Machine-learning estimates, not calculations

estimated DFT-HSE06 gives a pair made of interstitial lithium and interstitial sodium in alpha-quartz SiO2 [P3221, no. 154] an E_bind (Li(i)^{-} + Na(i)^{+} ⇌ (Li(i)-Na(i))^{0}, > 0 is attractive) of 2.18 eV.
ML-estimated DFT-r2SCAN predicts that boron-vacancy-assisted migration of boron-site copper in BAs [F-43m, no. 216] (zinc-blende, charge state +1) has a migration barrier of 2.87 eV.
estimated DFT-r2SCAN gives oxygen-vacancy-assisted migration of oxygen-site selenium in ZrO2 [P21/c, no. 14] (monoclinic, charge state -2) a migration barrier of 3.13 eV.
ML-DFT-HSE06 predicts that Pt on Si's site next to interstitial Mn in diamond cubic Si [Fd-3m] (remark: shallow levels aren't counted) has a (0/-) defect level above the top of the valence band of 0.95 eV.
estimated DFT-HSE06 predicts that Fe on In's site next to a vacancy of In in InGaZnO4 [P2/m] (an ordered alloy) has an E_bind (Fe(In)^{2+} + v(In)^{0} ⇌ (Fe(In)-v(In))^{2+}, > 0 is attractive) of 0.6 eV.
ML-predicted DFT-r2SCAN gives migration of the tantalum interstitial in Al2O3 [C2/m, no. 12] (θ-phase, charge state 0) a migration barrier of 0.7 eV.
surrogate DFT-HSE06 predicts that a pair made of rhenium on the silicon site and sulfur on the oxygen site in zircon (ZrSiO4) has an E_bind (Re(Si)^{3+} + S(O)^{2+} ⇌ (Re(Si)-S(O))^{5+}, > 0 is attractive) of -1.29 eV.
estimated DFT-HSE06 predicts that a pair made of phosphorus on the germanium site and platinum on the germanium site in zinc-blende Si0.5Ge0.5 [F-43m, no. 216] (modeled as an ordered alloy) has an E_bind (P(Ge)^{+} + Pt(Ge)^{-} ⇌ (P(Ge)-Pt(Ge))^{0}, > 0 is attractive) of 0.4 eV.
surrogate DFT-HSE06 gives Cl on N's site next to interstitial Ni in h-BN [P63/mmc] an E_bind (Cl(N)^{2+} + Ni(i)^{+} ⇌ (Cl(N)-Ni(i))^{3+}, > 0 is attractive) of -1.69 eV.
ML-estimated DFT-r2SCAN gives migration of the ruthenium interstitial in GaP (charge state +1) a migration barrier of 0.94 eV.
ML-predicted DFT-HSE06 predicts that migration of the oxygen interstitial in C [Fd-3m, no. 227] (diamond-cubic, charge state 0) has a migration barrier of 3.78 eV.
estimated DFT-r2SCAN gives Ga migration by the vacancy mechanism in GeO2 [P42/mnm] (rutile, on Ge's site, paired with a vacancy of Ge, charge -5) a migration barrier of 2.52 eV.